Predictions of a model fitted to DFT for known or invented materials (not calculations):

Within ML-r2SCAN on a learned potential's paths, Cs migration by the vacancy mechanism in Cs2Ag (P42/mnm) (path: the easiest) is found to have a migration barrier of 0.3 eV. Sn2In6Ca (P-3m1, no. 164) was studied in ML-r²SCAN, where its bulk modulus equals 42 GPa. Rh3NiBa2As4 (P4mm, no. 99) was studied in ML-HSE, where its estimated band gap equals 0.0 eV. Within ML-r²SCAN, a (100)-oriented surface of AgC6O2N2H5S (P2_1/c, no. 14) (from the bulk band edges) is found to have an ionization energy of 5.2 eV.